triclinic Se$_{2}$O$_{3}$F$_{2}$(001) slab (P$\bar{1}$), from the bulk band edges / ML-r2SCAN+rVV10 / ionization potential: 7.97 eV
monoclinic CsTaAs$_{2}$O$_{8}$(11$\bar{2}$) slab (C2/m), from the bulk band edges / ML-HSE / ionization potential: 9.11 eV